Machine-learning estimates, not calculations

Formula & Space group & System & Theory & Remark & Result \\
\hline
c-Si & - & nearest-neighbour pair of a single N interstitial and Au occupying one Si site & ML-predicted HSE06 & - & fixed-charge binding energy (q = 0) 1.46 eV \\
zinc-blende GaAs & - & nearest-neighbor pair of an As_i interstitial and W replacing a Ga atom & surrogate HSE06 & - & charge-neutral pair binding energy 1.61 eV \\
zinc-blende ZnS & F-43m & one Ti atom in place of a host Zn atom directly beside the Ni_i defect & surrogate HSE06 & - & energy lowering upon pairing, Ti_Zn(+1) + Ni_i(+1) → Ti_Zn–Ni_i(+2) 0.09 eV \\
SiC & F-43m & -4 state of Sr_C + V_C complex, 3C & estimated HSE06 & - & long-range migration barrier 4.92 eV \\
monoclinic HfO2 & P21/c & complex of the Cu interstitial and F substituting for O at nearest-neighbour separation & estimated HSE06 & shallow levels aren't counted & location of ε(+3/+2) above the valence band edge 2.07 eV \\
ZrO2 & P42/nmc & C migration by the interstitial mechanism, tetragonal, charge 0 & estimated HSE06 & - & long-range migration barrier 1.92 eV \\
HfZrO4 & Pc & N interstitial adjacent to one Ti atom in place of a host Hf atom, an ordered alloy & ML-HSE06 & shallow levels aren't counted & energy of the +1/-1 transition below the conduction band bottom 2.93 eV \\
MgO & Fm-3m & single Fe atom replacing Mg as a nearest neighbour of In substituting for Mg & estimated HSE06 & - & binding energy, neutral complex from neutral partners 0.64 eV \\
zinc-blende GaP & F-43m & nearest-neighbor pair of a cobalt atom at an interstitial site and tellurium in place of one phosphorus atom & ML-predicted HSE06 & - & neutral-state association energy 0.53 eV \\
zinc-blende AlAs & - & Zn on Al's site next to interstitial Co & ML-estimated HSE06 & - & E_B (neutral) 2.52 eV \\
2H-MoS2 & - & nearest-neighbour configuration of one H atom in an interstitial position and interstitial Na & estimated HSE06 & - & defect-pair binding energy for H_i(-1) + Na_i(+1) → H_i–Na_i(0) 0.83 eV \\
α-quartz SiO2 & - & S occupying one O site and Hf on the Si sublattice on neighbouring sites & ML-estimated HSE06 & - & binding energy (positive if they attract) (Hf_Si(0) + S_O(+1) → Hf_Si–S_O(+1)) 0.68 eV \\
θ-Al2O3 & C2/m & nearest-neighbour pair of F at an interstitial site and As on the O sublattice & ML-HSE06 & shallow levels aren't counted & thermodynamic charge transition level (-1/-2) from the valence band 3.97 eV \\
BN & F-43m & substitutional Ga on the N sublattice next to Mn in place of one B atom & surrogate HSE06 & shallow levels aren't counted & (+2/+1) level measured from the valence band maximum 1.3 eV \\
bixbyite In2O3 & Ia-3 & first-neighbour pair formed by the Be_In substitutional defect and Zr occupying one In site & ML-estimated HSE06 & - & charge-conserving binding energy for Be_In(-1) + Zr_In(+1) → Be_In–Zr_In(0) 0.52 eV \\
InGaZnO4 & P2/m & first-neighbour pair formed by one Re atom in place of a host Zn atom and Sn on the Ga sublattice, an ordered alloy & estimated HSE06 & shallow levels aren't counted & transition level above valence band (+2/+1) 2.97 eV \\